Machine-learning estimates, not calculations

monoclinic ZrO2, migration of the I_O–V_O pair, +3 charge state
functional: ML-predicted r2SCAN
migration barrier: 2.44 eV

4H-SiC, Hf-on-C substitution paired with interstitial Si (Hf_C–Si_i)
functional: estimated HSE06
binding energy (positive if they attract) (Hf_C(0) + Si_i(+2) → Hf_C–Si_i(+2)): 1.23 eV

wurtzite GaN (P63mc), S on N's site next to Sr on Ga's site
functional: ML-estimated HSE06
binding energy (positive if they attract) (S_N(+1) + Sr_Ga(-1) → S_N–Sr_Ga(0)): 0.39 eV

m-HfO2, Y-on-Hf substitution paired with a vacancy on the Hf sublattice (Y_Hf–V_Hf)
functional: ML-predicted HSE06
binding energy (positive if they attract) (between neutral defects): 0.96 eV

Si, interstitial Co paired with interstitial Fe (Co_i–Fe_i)
functional: ML-estimated HSE06
binding energy (positive if they attract) (Fermi level at the conduction band's bottom): 0.34 eV